Estimated by a model fitted to DFT

cubic ScB₁₂(110)/orthorhombic BaPd(111) | ML-estimated r2SCAN+rVV10 | work of separation: 2.37 J/m²
1T'-MoTe₂(001)/orthorhombic NiGe(101) | ML-estimated r2SCAN+rVV10 | work of separation: 1.06 J/m²
Li₃PO₄(010) (lithiophosphate structure)–Be(0001) interface | ML-estimated r2SCAN+rVV10 (remark: this method failed a lab check: a work of adhesion's change between two substrates) | work of separation: 0.66 J/m²
D03 Fe₃Al(110)/rhombohedral KHoS₂(10-14) | ML-estimated r2SCAN+rVV10 (remark: this method failed a lab check: work of separation) | work of separation: 1.42 J/m²
Fm-3m BaF2(110) on Fd-3m ZnGa2O4(100) | ML-estimated r2SCAN+rVV10 | work of separation: 0.98 J/m²
orthorhombic CrB(111)/cubic CaS(100) | ML-estimated r2SCAN+rVV10 (remark: this method failed a lab check: work of separation) | work of separation: 0.98 J/m²
orthorhombic FeP₂(101)/orthorhombic SiSe₂(110) | ML-estimated r2SCAN+rVV10 | work of separation: 0.35 J/m²
P6/mmm YGa2(0001) on Pm-3m NbO(100) | ML-estimated r2SCAN+rVV10 | work of separation: 2.73 J/m²
orthorhombic AlO₂H(100)/cubic GeTe(110) | ML-estimated r2SCAN+rVV10 | work of separation: 0.38 J/m²
loellingite FeAs₂(010)/orthorhombic Ag₂SO₄(001) | ML-estimated r2SCAN+rVV10 | work of separation: 1.18 J/m²
hexagonal LaGa₂(10-12)/bcc Ta(110) | ML-estimated r2SCAN+rVV10 | work of separation: 2.88 J/m²
tetragonal Ni₂B(101)/cubic Mg₂Sn(110) | ML-estimated r2SCAN+rVV10 (remark: this method failed a lab check: work of separation) | work of separation: 2.54 J/m²
Nb₂O₅(100) (B-type pentoxide structure)–CuAu(101) interface | ML-estimated r2SCAN+rVV10 (remark: this method failed a lab check: a work of adhesion's change between two substrates) | work of separation: 0.89 J/m²
orthorhombic Si₂N₂O(110)/cubic NaF(100) | ML-estimated r2SCAN+rVV10 | work of separation: 0.86 J/m²
CsCl-type TmTl(100)/cubic KZnF₃(100) | ML-estimated r2SCAN+rVV10 (remark: this method failed a lab check: work of separation) | work of separation: 3.14 J/m²
hexagonal Ru₇B₃(11-20)/hcp Lu(0001) | ML-estimated r2SCAN+rVV10 | work of separation: 4.9 J/m²